Sr2TlPt (space group P21/m); ML-r²SCAN; Debye temperature 152 K
samarium palladium silicide (SmPd2Si2) (space group No. 139); ML-r²SCAN; Debye temperature 359 K
Sr6Mg5Al3Rh9Au (space group No. 225); ML-r²SCAN; Debye temperature 269 K
lanthanum gold carbide (La9Au3C7) (space group No. 194); ML-r²SCAN; Debye temperature 216 K
Hf-Ga-In compound Hf5GaIn3 (space group No. 193); ML-r²SCAN; Debye temperature 289 K
Hf-Pt-Zr compound HfPtZr (space group No. 129); ML-r²SCAN; Debye temperature 262 K
Ti2RuMg3 (space group P63/mmc); ML-r²SCAN; Debye temperature 401 K
zirconium tin telluride (ZrSnTe4) (space group No. 36); ML-r2SCAN+rVV10; Debye temperature 172 K